Machine-learning estimates, not calculations

With ML-r2SCAN+rVV10, we obtain for P4/mbm Ta3B2(100) on P-3m1 Ta2C(01-11) a work of separation of 4.42 J/m².
Calculations on W(110) on Ni2Si(101) (Co2Si structure) with ML-r2SCAN+rVV10 (remark: this method has passed no lab check, and failed one on pairs that react) yield a work of separation of 4.84 J/m².
Calculations on the LuIr₂(100)/TaP(001) interface with ML-r2SCAN+rVV10 yield a work of separation of 4.59 J/m².
Calculations on the Ba₃SnO(110)/Pb(100) interface with ML-r2SCAN+rVV10 yield a work of separation of 0.95 J/m².
Calculations on I4/m Ti5Se4(100) on P-6m2 NbN(10-10) with ML-r2SCAN+rVV10 yield a work of separation of 0.74 J/m².
Calculations on the interface between Cd(0001) and LiCl(001) with ML-r2SCAN+rVV10 (remark: this method failed a lab check: a work of adhesion's change between two substrates) yield a work of separation of 0.32 J/m².
Calculations on the AlTi₄N₃(0001)/NiGe(011) interface with ML-r2SCAN+rVV10 yield a work of separation of 3.74 J/m².
With ML-r2SCAN+rVV10, we obtain for the InTaO₄(110)/KPrS₂(101̄4) interface a work of separation of 0.88 J/m².
With ML-r2SCAN+rVV10, we obtain for the Nb₅Se₄(100)/trigonal La₂O₃(0001) interface (remark: this method failed a lab check: work of separation) a work of separation of 0.76 J/m².
Calculations on the NbSe₂(0001)/hexagonal CdSe(101̄0) interface with ML-r2SCAN+rVV10 (remark: this method failed a lab check: work of separation) yield a work of separation of 0.3 J/m².
With ML-r2SCAN+rVV10, we obtain for the TiB₂(101̄2)/LaGa₂(0001) interface a work of separation of 2.9 J/m².
With ML-r2SCAN+rVV10, we obtain for the TiTe₂(0001)/ZnCN₂(110) interface (remark: this method failed a lab check: work of separation) a work of separation of 0.27 J/m².
Calculations on the LaCu₂(101̄0)/RbNdSe₂(101̄4) interface with ML-r2SCAN+rVV10 (remark: this method failed a lab check: work of separation) yield a work of separation of 1.09 J/m².
With ML-r2SCAN+rVV10, we obtain for the interface between Be(0001) and WB(112) (remark: this method has passed no lab check, and failed one on pairs that react) a work of separation of 3.51 J/m².
Calculations on the HfTe₃(001)/InP(100) interface with ML-r2SCAN+rVV10 (remark: this method failed a lab check: work of separation) yield a work of separation of 0.4 J/m².
With ML-r2SCAN+rVV10, we obtain for the Ag(110)/SrSi₆N₈(010) interface (remark: this method failed a lab check: work of separation) a work of separation of 1.22 J/m².
With ML-r2SCAN+rVV10, we obtain for the TiRe(111)/Sn₂S₃(001) interface (remark: this method failed a lab check: work of separation) a work of separation of 3.07 J/m².
With ML-r2SCAN+rVV10, we obtain for the Pm(0001)/Nb₃Ge(111) interface a work of separation of 3.1 J/m².
Calculations on the PdTe₂(0001)/YIr₂(111) interface with ML-r2SCAN+rVV10 yield a work of separation of 2.4 J/m².
With ML-r2SCAN+rVV10, we obtain for Pnma ZrGe(001) on P213 RuSi(110) (remark: this method failed a lab check: work of separation) a work of separation of 2.64 J/m².
Calculations on the Th(110)/BaPd(010) interface with ML-r2SCAN+rVV10 yield a work of separation of 1.34 J/m².
Calculations on the MgGeP₂(001)/In₄Se₃(010) interface with ML-r2SCAN+rVV10 yield a work of separation of 0.6 J/m².
With ML-r2SCAN+rVV10, we obtain for the Nb₅Si₃(100)/β-Co(100) interface a work of separation of 4.69 J/m².
With ML-r2SCAN+rVV10, we obtain for the Mo₂C(010)/MgH₂(110) interface (remark: this method failed a lab check: work of separation) a work of separation of 2.38 J/m².